A fitted model's guesses for possibly hypothetical materials (not first-principles results).

FeAl6Si2 (P4/mmm) by ML-r2SCAN, quasi-harmonic to first order -> mean linear thermal expansion at 300 K by r2SCAN 13.0 10⁻⁶/K
TaP (P6$_3$/mmc) by ML-r2SCAN meta-GGA -> mean linear thermal expansion at 300 K 5.9 ppm/K
SrAl$_2$O$_4$ (P1) by ML-r2SCAN meta-GGA -> mean linear thermal expansion at 300 K 7.2 ppm/K
Sc$_2$Se$_3$Cl$_2$O$_9$ (P4$_2$/nnm) by ML-r2SCAN meta-GGA -> mean linear thermal expansion at 300 K 11.8 ppm/K
Sc$_{10}$Cd$_2$O$_3$ (I4/m) by ML-r2SCAN, quasi-harmonic to first order -> mean linear thermal expansion at 300 K by r2SCAN 10.7 10⁻⁶/K
Cu7Ir2O12 (Pbcn) by ML-r2SCAN, quasi-harmonic to first order -> mean linear thermal expansion at 300 K by r2SCAN 6.4 10⁻⁶/K
LiAl2Ga2CuTe9 (P-3) by ML-r2SCAN+rVV10 -> mean linear thermal expansion at 300 K 14.4 ppm/K
Y15Ir2Rh3 (P63mc) by ML-r2SCAN, quasi-harmonic to first order -> mean linear thermal expansion at 300 K by r2SCAN 10.0 10⁻⁶/K
LuBiO$_3$ (R3c) by ML-r2SCAN, quasi-harmonic to first order -> mean linear thermal expansion at 300 K by r2SCAN 6.0 10⁻⁶/K
AgHg3 (Pm-3m) by ML-r2SCAN meta-GGA -> mean linear thermal expansion at 300 K 29.7 ppm/K
BiNbO$_4$ (Cmcm) by ML-r2SCAN, quasi-harmonic to first order -> mean linear thermal expansion at 300 K by r2SCAN 5.4 10⁻⁶/K
CsBa$_3$RaNa$_3$As$_4$ (P3) by ML-r2SCAN meta-GGA -> mean linear thermal expansion at 300 K 19.9 ppm/K